1. Ba4Mg4Si2Te9 (space group Pbam): ML-r²SCAN+rVV10 estimated minimum direct band gap with spin-orbit coupling 0.95 eV
2. SrBiS₃ (space group C2/m, no. 12): ML-r²SCAN+rVV10 estimated minimum direct band gap with spin-orbit coupling 1.04 eV
3. Al₃In₆TcSb₉As₄ (space group P-1, no. 2): ML-r²SCAN estimated minimum direct band gap with spin-orbit coupling 0.41 eV
4. Ge2H3O7PU (space group P21/c): ML-HSE estimated minimum direct band gap with spin-orbit coupling 3.43 eV
5. SrZnOTe (space group P1, no. 1): ML-HSE estimated minimum direct band gap with spin-orbit coupling 2.64 eV
6. Sr₅Ta₄O₁₅ (space group P-3c1, no. 165): ML-HSE estimated minimum direct band gap with spin-orbit coupling 4.91 eV
7. Cs₂AgBiF₆ (space group Fm-3m, no. 225): ML-HSE estimated minimum direct band gap with spin-orbit coupling 4.45 eV
8. V₃O₆N (space group Cm, no. 8): ML-HSE estimated minimum direct band gap with spin-orbit coupling 2.40 eV
9. In2SiTe5 (space group C2): ML-r²SCAN+rVV10 estimated minimum direct band gap with spin-orbit coupling 1.06 eV
10. Cs₄HBr₂F (space group P2/m, no. 10): ML-HSE estimated minimum direct band gap with spin-orbit coupling 4.39 eV
11. SrLaScAl2Ag2O8 (space group P-1): ML-GW (G0W0@r²SCAN) estimated minimum direct band gap with spin-orbit coupling 4.34 eV
12. LiAuI₂Cl₂ (space group C2/c, no. 15): ML-HSE estimated minimum direct band gap with spin-orbit coupling 1.54 eV
13. CsLiThTe₃ (space group Cmcm, no. 63): ML-r²SCAN+rVV10 estimated minimum direct band gap with spin-orbit coupling 1.85 eV
14. KLa₂AgTeO₃ (space group Cmcm, no. 63): ML-HSE estimated minimum direct band gap with spin-orbit coupling 2.67 eV
15. In₂AlTe₃ (space group C2/m, no. 12): ML-HSE estimated minimum direct band gap with spin-orbit coupling 1.57 eV
16. Zn₁₁Ga₄As₄I₁₆ (space group C2/m, no. 12): ML-r²SCAN+rVV10 estimated minimum direct band gap with spin-orbit coupling 1.56 eV
17. K₃Th₃Se₄S₂F₃ (space group P2₁/m, no. 11): ML-HSE estimated minimum direct band gap with spin-orbit coupling 2.69 eV
18. NiSn(BO3)2 (space group R-3): ML-GW (G0W0@r²SCAN) estimated minimum direct band gap with spin-orbit coupling 5.71 eV
19. AuGa₅Te₈ (space group C2, no. 5): ML-HSE estimated minimum direct band gap with spin-orbit coupling 0.54 eV
20. AgZn₂InS₄ (space group Cm, no. 8): ML-GW (G0W0@r²SCAN) estimated minimum direct band gap with spin-orbit coupling 1.70 eV
21. Fr₂KYbCl₆ (space group Fm-3m, no. 225): ML-r²SCAN+rVV10 estimated minimum direct band gap with spin-orbit coupling 0.86 eV
22. KRe3O6F10 (space group P-1): ML-r²SCAN estimated minimum direct band gap with spin-orbit coupling 3.61 eV
23. Li₈As₂Te (space group Immm, no. 71): ML-HSE estimated minimum direct band gap with spin-orbit coupling 2.14 eV
24. K₂AgTeAuBr₂Cl₈ (space group R-3m, no. 166): ML-r²SCAN+rVV10 estimated minimum direct band gap with spin-orbit coupling 1.04 eV
25. RbGaGe₄ (space group Pnma, no. 62): ML-HSE estimated minimum direct band gap with spin-orbit coupling 0.81 eV
26. CaHfS₃ (space group C2/m, no. 12): ML-r²SCAN+rVV10 estimated minimum direct band gap with spin-orbit coupling 1.88 eV
27. La₄Cu₆Si₃O₂₁ (space group C2/m, no. 12): ML-HSE estimated minimum direct band gap with spin-orbit coupling 2.00 eV
28. AgLi₆BiO₆ (space group R-3m, no. 166): ML-HSE estimated minimum direct band gap with spin-orbit coupling 2.39 eV
29. Li4(OH)3Cl (space group P21/m): ML-r²SCAN estimated minimum direct band gap with spin-orbit coupling 5.45 eV
30. Na2RaPa2O7 (space group I4/mmm): ML-HSE estimated minimum direct band gap with spin-orbit coupling 4.70 eV
31. YSbO₂Hf (space group P2₁2₁2₁, no. 19): ML-HSE estimated minimum direct band gap with spin-orbit coupling 0.91 eV
32. Na₃Sc₃TeO₈ (space group R-3m, no. 166): ML-HSE estimated minimum direct band gap with spin-orbit coupling 3.40 eV